Crystal & Space group & Functional & Remark & Estimated E$_{gap}$ with SO coupling [eV] \\
\hline
erbium sesquisulfide (Er$_2$S$_3$) & R-3c & ML-HSE06 & 4f levels left out & 3.54 \\